Machine-learning estimates, not calculations

1. diamond cubic Si, nearest-neighbour pair of a single O atom replacing Si and the Pd_Si substitutional defect: surrogate HSE06 (remark: shallow levels aren't counted) transition level above valence band (0/-1) 0.9 eV
2. rutile SnO2, hafnium substituting for tin beside a gallium atom occupying a tin site: surrogate HSE06 (remark: shallow levels aren't counted) ε(+1/0) referenced to the valence band edge 0.38 eV